Estimates only: a machine-learned model predicted what each named method would give, and no value below is a calculation or measurement. Some random noise has been added.

For V5Si3 on SiGe(001) with the Ta interstitial at the interface (remark: an idealized interface), the dopant segregation energy expected from estimated r2SCAN is -3.8 eV.
Applied to one Ga atom in place of a host Si atom in the interfacial region of LaGe (relaxed from COD 7222537)/SiGe(001) (remark: an idealized interface), estimated r2SCAN gives the interface segregation energy (referenced to the dopant inside the semiconductor, negative if the best interface site attracts it) as -0.74 eV.
Using estimated r2SCAN, we find that the segregation energy (negative when the best interface site is more stable than a site inside the semiconductor) for one B atom in place of a host Ge atom sitting between the Y5Ge3 film and the Ge(111) surface (remark: an idealized interface) is -0.1 eV.
Result for a single Li interstitial at the Si(001) face beneath a layer of BaSi (remark: an idealized interface), estimated r2SCAN level, interface segregation energy (referenced to the dopant inside the semiconductor, negative if the best interface site attracts it): -0.6 eV.
Estimated r2SCAN solute segregation energy (energy with the dopant at its preferred interface site less that with it in the semiconductor) for the Be-on-Si substitution sitting between the Co film and the SiGe(110) surface (remark: an idealized interface): -1.0 eV.
Estimated r2SCAN predicts the dopant segregation energy (best interface site relative to the semiconductor interior, negative if the interface is preferred) for interstitial C at an interface site in the V/Si(110) stack (remark: an idealized interface) to be about -1.93 eV.
Method: estimated r2SCAN; property: segregation energy (energy change on moving the dopant from inside the semiconductor to its most stable interface site); structure: the Al_Si substitutional defect at the interface of amorphous Y0.8Sr0.2O1.4 on Si(001) (remark: an idealized interface; a learned potential made the glass); value: about -0.9 eV.
The estimated r2SCAN prediction for the interface segregation energy (referenced to the dopant inside the semiconductor, negative if the best interface site attracts it) of an interstitial H atom at an interface site in the Nb/SiGe(110) stack (remark: an idealized interface) is about -1.32 eV.
In the case of substitutional As on the Si site at the interface of Si(110) with an overlayer of Ta (remark: an idealized interface), the interface segregation energy (lowest-energy interface site minus semiconductor bulk site) from estimated r2SCAN is -0.8 eV.
Result for Zn at an interstitial site placed at the Hf2Si (CuAl2 type)-on-SiGe(001) interface (remark: an idealized interface), estimated r2SCAN level, segregation energy (best interface site versus semiconductor bulk, negative values favour pile-up): -2.6 eV.
Within the estimated r2SCAN approximation, the minimum segregation energy (interface minus semiconductor interior, at the most favourable site) for H at an interstitial site sitting between the PtIn2 film and the Si(111) surface (remark: an idealized interface) takes the value about -0.5 eV.
If estimated r2SCAN is used for interstitial Pd at an interface site in the VRh/Si(001) stack (remark: an idealized interface), the resulting segregation energy per atom (most stable interface position minus a position inside the semiconductor) is -1.65 eV.
Question: For Li on SiGe(001) with Hf at an interstitial site at the interface (remark: an idealized interface), what is the segregation energy (dopant energy at the best interface site minus that inside the semiconductor) in estimated r2SCAN? Answer: -1.9 eV.
[estimated r2SCAN] The segregation energy per dopant atom for an interface between LaC2 and Si(001) containing Be occupying one Si site (remark: an idealized interface) is -2.2 eV.
In estimated r2SCAN, the dopant segregation energy (positive if the dopant prefers the semiconductor interior to every interface site) associated with Ti at an interstitial site at the boundary between Si(001) and a film of amorphous Lu0.8Ti0.2O1.6 (remark: an idealized interface; a learned potential made the glass) is about -1.3 eV.
According to estimated r2SCAN, the dopant segregation energy (best interface site relative to the semiconductor interior, negative if the interface is preferred) for the Li interstitial placed at the ScAg-on-SiGe(001) interface (remark: an idealized interface) equals -1.0 eV.
